These calculated values have been blurred a little, so none is exact

Crystal & Case & Theory & Remark & Binding energy for N_i(+2) + N_i(+2) → N_i–N_i(+4) [eV] \\
\hline
monoclinic HfO2 & interstitial N next to interstitial N & approximate HSE06 & N_i can rearrange into a lower defect & -0.22 \\